Ge1 Hf1 O6 Zn2 in C2/m was studied in ML-HSE06 hybrid DFT, where its estimated bandgap equals 4.34 eV.

Within ML-GW (G0W0@r²SCAN), pyrochlore Bi2Pt2O7 is found to have an estimated bandgap of 1.82 eV.

Within ML-HSE06 hybrid DFT, F3 Y1 in P6322 is found to have an estimated bandgap of 9.96 eV.

F30 K3 Rb2 Ta5 in Fm-3m was studied in ML-HSE06 hybrid DFT, where its estimated bandgap equals 8.34 eV.

Within ML-HSE06 hybrid DFT, F10 O1 Pm1 Sr4 in P-1 (remark: 4f levels left out) is found to have an estimated bandgap of 4.93 eV.

Within ML-HSE06 hybrid DFT, C6H8BaN2O8S2 in P-1 is found to have an estimated bandgap of 4.70 eV.

Within ML-HSE06 hybrid DFT, cubic K2LiAlH6 is found to have an estimated bandgap of 3.56 eV.

Be3 Mg1 O4 in I-4 was studied in ML-HSE06 hybrid DFT, where its estimated bandgap equals 7.45 eV.

Cs4Rb2Mo3Br21 in C2/c was studied in ML-HSE06 hybrid DFT, where its estimated bandgap equals 0.37 eV.

Within ML-HSE06 with spin-orbit coupling, SrCa5O6 in C2/m is found to have an estimated bandgap of 5.23 eV.

Within ML-HSE06 hybrid DFT, Nd6 O24 Pt1 W1 Y6 in P1 (remark: 4f levels left out) is found to have an estimated bandgap of 2.14 eV.

Within ML-HSE06 hybrid DFT, K1 Li3 O10 Si4 in C2/m is found to have an estimated bandgap of 6.58 eV.

Mo1 N6 Ti1 Zr2 in P-1 was studied in ML-HSE06 hybrid DFT, where its estimated bandgap equals 1.64 eV.

Se7 Sn2 Tl2 in Imma was studied in ML-G0W0 with spin-orbit coupling, where its estimated bandgap equals 0.61 eV.

Within ML-HSE06 hybrid DFT, S2 Sc1 Se1 Tl1 in P-1 is found to have an estimated bandgap of 1.63 eV.

I2 Se1 in R3m was studied in ML-HSE06+D3, where its estimated bandgap equals 1.70 eV.

In2 Mg1 Sr3 in P4/mmm was studied in ML-HSE06 hybrid DFT, where its estimated bandgap equals 0.00 eV.

Within ML-HSE06 hybrid DFT, Ag1 Ce2 K3 S6 in P21/c is found to have an estimated bandgap of 1.65 eV.

Within ML-HSE06 hybrid DFT, Au1 Cs4 Cu1 P2 in C2/m is found to have an estimated bandgap of 1.44 eV.

Within ML-HSE06 hybrid DFT, F4 Lu2 S1 in R-3m is found to have an estimated bandgap of 4.91 eV.

Bi1 F6 Hg1 Tl1 in P-31c was studied in ML-HSE06 hybrid DFT, where its estimated bandgap equals 3.94 eV.

Within ML-HSE06 hybrid DFT, Cu3 Sb3 Y1 in P63/mmc is found to have an estimated bandgap of 0.00 eV.

H2 Mo1 O6 Pu1 in P1 was studied in ML-HSE06 hybrid DFT, where its estimated bandgap equals 2.44 eV.

tetragonal NbO(PO4) was studied in ML-DD-RSH-CAM with spin-orbit coupling, where its estimated bandgap equals 6.46 eV.

Within ML-HSE06 hybrid DFT, Cs4Ga2S5 in P-1 is found to have an estimated bandgap of 3.85 eV.

Cu3 O12 Ru4 Sr1 in Im-3 was studied in ML-HSE06 hybrid DFT, where its estimated bandgap equals 0.00 eV.

Within ML-HSE06 hybrid DFT, Mn1 O6 Ru2 in P-31m is found to have an estimated bandgap of 0.15 eV.

C3 Cs3 N7 O6 Sr6 in R3 was studied in ML-HSE06 hybrid DFT, where its estimated bandgap equals 4.37 eV.

Within ML-HSE06 hybrid DFT, Al5 K1 N4 O2 in I-4m2 is found to have an estimated bandgap of 4.87 eV.

Ca1 Cl1 O2 Sr2 in P-6m2 was studied in ML-GW (G0W0@r²SCAN), where its estimated bandgap equals 1.10 eV.

Within ML-GW (G0W0@HSE06), As2 Hf1 Zn1 in P3m1 is found to have an estimated bandgap of 0.73 eV.

Rh2CoAl(AsO4)4 in C2 was studied in ML-HSE06 hybrid DFT, where its estimated bandgap equals 1.28 eV.